Properties predicted by machine learning for materials that may not exist (not first-principles results):

We ran ML-DFT (r2SCAN) on a Pt$_7$Pd$_{12}$Ca$_2$(21$\bar{3}$1) slab (space group P$\bar{6}$) and found that its surface energy is 1.6 J/m². We ran ML-DFT (r2SCAN) on a Sr$_8$Te$_{24}$Rh$_7$Au(111) slab (space group Cm) and found that its surface energy is 0.4 J/m². When a BaGe$_2$O$_4$(101) slab (space group Cmmm) is calculated with ML-DFT (PBEsol), the surface energy is 0.4 J/m². When an Al$_2$Mg$_5$Si$_2$Se$_{12}$(10$\bar{1}$) slab (space group P$\bar{1}$) is calculated with ML-r2SCAN+rVV10, the surface energy is 0.4 J/m². When a LaBC$_3$N$_6$(01$\bar{1}$2) slab (space group R3c) is calculated with ML-DFT (r2SCAN), the surface energy is 0.4 J/m². We ran ML-DFT (r2SCAN) on a Cu$_2$AgPS$_4$(120) slab (space group Pmn2$_1$) and found that its surface energy is 0.2 J/m². When the (210) surface of CaPSbO6 (space group Pna21) is calculated with ML-DFT (r2SCAN), the surface energy is 1.0 J/m². We ran ML-DFT (r2SCAN) on a WScBaKO$_6$(210) slab (space group F$\bar{4}$3m) and found that its surface energy is 1.2 J/m². When the (110) surface of CaZnAs (space group C2/m) is calculated with ML-DFT (r2SCAN), the surface energy is 0.7 J/m². We ran ML-DFT (r2SCAN) on a Ti$_7$Ga$_2$(40$\bar{1}$) slab (space group C2/m) and found that its surface energy is 2.0 J/m². When a CoW$_2$ScB$_3$(130) slab (space group Cmcm) is calculated with ML-DFT (r2SCAN), the surface energy is 2.9 J/m². We ran ML-r2SCAN+U+rVV10 on a CuSrGe$_2$O$_6$(010) slab (space group C2/c) and found that its surface energy is 1.0 J/m².